Estimates for ideal, clean interfaces

Crystal & Method & Remark & Ideal work of separation (W$_{sep}$) [J m⁻²] \\
\hline
TaMoN(001) [P4/nmm]/YF$_{3}$(010) [Pnma] & ML-estimated r²SCAN+rVV10 & this method failed a lab check: work of separation & 0.58 \\
GeSe(100) [Pnma]/PtS$_{2}$(0001) [P$\bar{3}$m1] & ML-estimated r²SCAN+rVV10 & - & 0.33 \\
P42/ncm AuBr(001) on P42/mnm FeGa3(001) & ML-estimated r²SCAN+rVV10 & - & 0.41 \\
YPd$_{3}$(100) [Pm$\bar{3}$m]/SmRh(111) [Pm$\bar{3}$m] & ML-estimated r²SCAN+rVV10 & - & 3.34 \\
Ta$_{2}$C(0001) [P$\bar{3}$m1]/CdBr$_{2}$(0001) [P6$_{3}$mc] & ML-estimated r²SCAN+rVV10 & this method failed a lab check: work of separation & 0.64 \\
RuO$_{2}$(110) [P4$_{2}$/mnm]/Zn$_{3}$Mo$_{2}$O$_{9}$(101) [P2$_{1}$/m] & ML-estimated r²SCAN+rVV10 & this method failed a lab check: work of separation & 1.15 \\
Pd(110) [Fm$\bar{3}$m]/Ga$_{2}$O$_{3}$(0001) [R$\bar{3}$c] & ML-estimated r²SCAN+rVV10 & this method failed a lab check: work of separation & 1.49 \\
Fe$_{2}$B(211) [I4/mcm]/KF(100) [Fm$\bar{3}$m] & ML-estimated r²SCAN+rVV10 & this method failed a lab check: work of separation & 0.46 \\